Surrogate-model predictions

{"formula": "film of trigonal CaMg₂Bi₂(0001) on orthorhombic Mg₂PN₃(100)", "xc": "ML-estimated r²SCAN+rVV10", "work of separation [J/m²]": 0.89}
{"formula": "Cmcm BaZnOS(110) on Fm-3m KBr(110)", "xc": "ML-estimated r²SCAN+rVV10", "work of separation [J/m²]": 0.68}
{"formula": "P63/mmc Lu(0001) on P42/mnm MgH2(101)", "xc": "ML-estimated r²SCAN+rVV10", "remark": "this method failed a lab check: work of separation", "work of separation [J/m²]": 1.85}
{"formula": "film of tetragonal Ta₂Ni(110) on rhombohedral CuCrO₂(11̄02)", "xc": "ML-estimated r²SCAN+rVV10", "remark": "this method failed a lab check: work of separation", "work of separation [J/m²]": 3.05}
{"formula": "Sn(100)/MgF₂(100) interface", "xc": "ML-estimated r²SCAN+rVV10", "remark": "this method failed a lab check: a work of adhesion's change between two substrates", "work of separation [J/m²]": 0.27}
{"formula": "film of monoclinic ZrS₃(001) on rhombohedral Cr₂O₃(011̄2)", "xc": "ML-estimated r²SCAN+rVV10", "work of separation [J/m²]": 0.42}
{"formula": "film of orthorhombic YSi(111) on tetragonal CuBS₂(110)", "xc": "ML-estimated r²SCAN+rVV10", "remark": "this method failed a lab check: work of separation", "work of separation [J/m²]": 1.43}
{"formula": "film of tetragonal Ba₂Nb₅O₉(001) on cubic Pt(100)", "xc": "ML-estimated r²SCAN+rVV10", "work of separation [J/m²]": 2.24}
{"formula": "film of tetragonal PdHg(101) on cubic MgO(100)", "xc": "ML-estimated r²SCAN+rVV10", "remark": "this method failed a lab check: work of separation", "work of separation [J/m²]": 0.64}
{"formula": "NiAl(110)/ScPO₄(100) interface", "xc": "ML-estimated r²SCAN+rVV10", "remark": "this method failed a lab check: a work of adhesion's change between two substrates", "work of separation [J/m²]": 0.54}
{"formula": "film of rhombohedral Sr₂NBr(0001) on tetragonal Bi₂O₂Te(112)", "xc": "ML-estimated r²SCAN+rVV10", "work of separation [J/m²]": 0.39}
{"formula": "film of tetragonal CuAl₂(110) on hexagonal Tb(0001)", "xc": "ML-estimated r²SCAN+rVV10", "work of separation [J/m²]": 3.08}
{"formula": "film of hexagonal Sc₅Si₃(0001) on trigonal SrZn₂P₂(0001)", "xc": "ML-estimated r²SCAN+rVV10", "remark": "this method failed a lab check: work of separation", "work of separation [J/m²]": 1.98}
{"formula": "film of cubic ErNiSb(110) on cubic PbTe(110)", "xc": "ML-estimated r²SCAN+rVV10", "work of separation [J/m²]": 1.67}
{"formula": "film of hexagonal TaGe₂(0001) on hexagonal MoC(112̄0)", "xc": "ML-estimated r²SCAN+rVV10", "work of separation [J/m²]": 3.76}
{"formula": "film of tetragonal V₃S(100) on cubic SiC₂N₄(100)", "xc": "ML-estimated r²SCAN+rVV10", "remark": "this method failed a lab check: work of separation", "work of separation [J/m²]": 1.78}
{"formula": "film of cubic ScB₁₂(110) on tetragonal In(110)", "xc": "ML-estimated r²SCAN+rVV10", "work of separation [J/m²]": 2.07}
{"formula": "film of orthorhombic Nb₂C(100) on tetragonal Mo₅Si₃(100)", "xc": "ML-estimated r²SCAN+rVV10", "work of separation [J/m²]": 4.28}
{"formula": "Pm-3m ThTe(110) on I4/m Hf5Te4(110)", "xc": "ML-estimated r²SCAN+rVV10", "work of separation [J/m²]": 1.32}
{"formula": "film of rhombohedral Bi₃Se₄(0001) on hexagonal MoP(101̄0)", "xc": "ML-estimated r²SCAN+rVV10", "work of separation [J/m²]": 0.69}
{"formula": "film of tetragonal TaP(001) on monoclinic Sr₂Ru₃O₁₀(100)", "xc": "ML-estimated r²SCAN+rVV10", "work of separation [J/m²]": 4.18}
{"formula": "film of orthorhombic Ba₃P₄(110) on orthorhombic ZnCl₂(010)", "xc": "ML-estimated r²SCAN+rVV10", "work of separation [J/m²]": 1.08}
{"formula": "film of tetragonal SrGa₄(112) on rhombohedral CaGa₂As₂(112̄0)", "xc": "ML-estimated r²SCAN+rVV10", "remark": "this method failed a lab check: work of separation", "work of separation [J/m²]": 1.23}
{"formula": "film of tetragonal W₂B(001) on cubic Rb₂Se(110)", "xc": "ML-estimated r²SCAN+rVV10", "remark": "this method failed a lab check: work of separation", "work of separation [J/m²]": 1.24}